Surrogate-model predictions

compound, space group, system, theory, remark, result
wurtzite AlN, P6₃mc, defect pair of a Li dopant on an Al site and a Mn dopant on an Al site, estimated HSE06, shallow levels aren't counted, trap level E_t − E_v (0/−) 1.74 eV
4H-SiC, -, defect pair of a Re dopant on a C site and a Ti dopant on a Si site, ML-HSE06, -, E_b (energy released on pairing) for neutral defects 1.15 eV
monoclinic ZrO₂, -, defect pair of a C dopant on an O site and an interstitial Na atom, surrogate HSE06, -, E_b (energy released on pairing) for neutral defects 2.58 eV
cubic BAs, -, defect pair of a Cl dopant on an As site and a Si dopant on an As site, surrogate HSE06, -, E_b (energy released on pairing) for E_F at midgap 0.7 eV
zinc-blende InP, F-43m, Nb on In's site next to a vacancy of In, estimated HSE06, shallow levels aren't counted, trap level E_t − E_v (0/−) 0.65 eV
alpha-quartz SiO₂, P3₂21, defect pair of a B dopant on a Si site and an interstitial Fe atom, ML-estimated HSE06, -, E_b (energy released on pairing) for B_Si⁰ + Feᵢ⁺ -> (B_Si–Feᵢ)⁺ 3.04 eV
monoclinic Ga₂O₃, -, defect pair of an interstitial Co atom and an interstitial Cr atom, ML-HSE06, -, E_b (energy released on pairing) for neutral defects 0.41 eV
cubic C, Fd3̄m, defect pair of Be on a lattice site and In on a lattice site, ML-HSE06, shallow levels aren't counted, trap level E_t − E_v (0/−) 2.3 eV
sinoite (Si₂N₂O), -, defect pair of N on the O site and a S dopant on a N site, ML-predicted HSE06, shallow levels aren't counted, trap level E_t − E_v (+/0) 1.32 eV
m-HfO₂, -, defect pair of a Li dopant on a Hf site and a S dopant on an O site, ML-estimated HSE06, -, E_b (energy released on pairing) for E_F at the CBM 1.01 eV
rock-salt MgO, -, defect pair of a C dopant on a Mg site and a C dopant on a Mg site, ML-estimated HSE06, shallow levels aren't counted, trap level E_t − E_v (+/0) 3.87 eV
ceria (CeO₂), Fm3̄m, defect pair of a Ti dopant on a Ce site and an interstitial Be atom, estimated HSE06, shallow levels aren't counted, trap level E_t − E_v (3+/2+) 0.41 eV
ZB GaAs, -, defect pair of a Mn dopant on a Ga site and an interstitial K atom, ML-predicted HSE06, -, E_b (energy released on pairing) for neutral defects 1.48 eV
rutile GeO₂, -, defect pair of a Ga dopant on an O site and a Zr dopant on a Ge site, ML-predicted HSE06, -, E_b (energy released on pairing) for Ga_O⁻ + Zr_Ge⁰ -> (Ga_O–Zr_Ge)⁻ -0.1 eV
HfZrO4, Pc, "In on Zr's site next to a vacancy of Zr, an ordered alloy", ML-predicted HSE06, shallow levels aren't counted, trap level E_t − E_v (3−/5−) 2.18 eV
Cu2O, Pn-3m, Sn on Cu's site next to interstitial H, ML-predicted HSE06, shallow levels aren't counted, trap level E_t − E_v (+/0) 0.69 eV
zinc-blende ZnS, -, defect pair of a Hf dopant on a Zn site and an interstitial H atom, estimated HSE06, -, E_b (energy released on pairing) for Hf_Zn²⁺ + Hᵢ⁺ -> (Hf_Zn–Hᵢ)³⁺ -0.77 eV
wurtzite GaN, P63mc, Cu on Ga's site next to interstitial Co, ML-predicted HSE06, -, E_b (energy released on pairing) for E_F at the VBM 1.73 eV
anatase TiO2, I41/amd, Li on Ti's site next to Se on O's site, surrogate HSE06, -, E_b (energy released on pairing) for neutral defects 2.84 eV
C-type Sc₂O₃, -, defect pair of an O vacancy defect and an interstitial Cr atom, ML-estimated HSE06, shallow levels aren't counted, trap level E_t − E_v (−/2−) 5.47 eV
β-Si₃N₄, -, defect pair of an interstitial Mn atom and an interstitial O atom, ML-predicted HSE06, -, E_b (energy released on pairing) for E_F at the VBM 0.88 eV
zinc-blende GaP, -, defect pair of a Br dopant on a P site and a Sn dopant on a Ga site, ML-predicted HSE06, shallow levels aren't counted, trap level E_t − E_v (3+/2+) 0.89 eV
rutile SnO₂, -, defect pair of an O vacancy defect and an interstitial C atom, ML-HSE06, shallow levels aren't counted, trap depth E_c − E_t (2+/+) 0.39 eV
diamond cubic Si, Fd-3m, interstitial Fe next to interstitial Mn, ML-predicted HSE06, shallow levels aren't counted, trap level E_t − E_v (+/0) 1.02 eV